N16H18O4 (space group P2_1/c, No. 14) | ML-r2SCAN+rVV10 | effective hole mass for density of states calculations: 10.6 m_e
Sc2SrIrO6 (space group P21/c), (11-3) surface | ML-r²SCAN | estimated band gap energy at the crystal face: 0.14 eV